Estimates from a network trained on simulations for known or invented materials (not simulated directly)

Bi4Sc2S9 in P-3c1, #165, (0001) slab | ML-r²SCAN+rVV10 | E_vac − E_VBM: 4.97 eV
CdNp2O6 in P-31m, #162 | ML-DFT-HSE06 (remark: without LO-TO splitting) | top zone-centre optical mode: 663 1/cm
K3HPo in Pm-3m, #221 | ML-r²SCAN+rVV10 | incompressibility: 16.8 GPa
PbHf0.25Ti0.75O3/LaScO3 on AgTa0.25Nb0.75O3(001) | an ML model of a dielectric-dependent hybrid+SOC (remark: this method failed a lab check) | VBO (PbHf0.25Ti0.75O3 relative to LaScO3): 0.93 eV
glassy As33Sb21Te46 | ML-r²SCAN+D3 (remark: a learned potential made the glass) | predicted band gap (tail states excluded): 0.99 eV
Tb2Al2Ge3 in C2/m | ML-DFT-r2SCAN (remark: 4f levels left out) | predicted energy gap: 0.00 eV
amorphous Zn oxynitride with 39% N | ML-r²SCAN+rVV10 (remark: a learned potential made the glass) | elastic modulus (E): 89 GPa
junction between zinc selenide and Zn0.4375Mg0.5625S0.9375Te0.0625 on a (001) GaAs substrate | ML-HSE06+SOC (remark: this method failed a lab check) | VBO (ZnSe relative to Zn0.4375Mg0.5625S0.9375Te0.0625): 0.58 eV
K4YU2Sb2Se10 in P2/m, #10, Li at the K position (LiK) | ML-r²SCAN with HSE06 band edges (remark: further charges may be stable) | transition level ε(0/−) measured from the VBM: 1.07 eV
Y2CuGaGe2 in Imm2, #44 | ML-r²SCAN, quasi-harmonic to first order | r²SCAN orientation-averaged coefficient of linear thermal expansion at room temperature: 12.0 ppm/K
Ba3Ga2Si3 in Cmcm, #63 | ML-DFT-r2SCAN | shear modulus: 25.4 GPa
LaRh2 on SiGe(110) | ML-r²SCAN with HSE06 band edges (remark: this method failed a lab check) | electron barrier height: 0.71 eV